Estimated by a model fitted to DFT

compound & case & method & remark & (2−/0) level relative to the valence band maximum [eV] \\
\hline
ferroelectric orthorhombic HfO$_{2}$ & As$_{\mathrm{Hf}}$-H$_{\mathrm{i}}$ associate & surrogate HSE & shallow levels aren't counted & 4.07 \\